# ML estimates for known or invented materials (not first-principles results)

Calculations on VPt on CdTe(110) with ML-r2SCAN with HSE06 band edges (remark: this method failed a lab check) yield a φBn of 0.11 eV.

Calculations on ZrRh3/GaP(110) with ML-r2SCAN with HSE06 band edges (remark: this method failed a lab check) yield a φBn of 1.18 eV.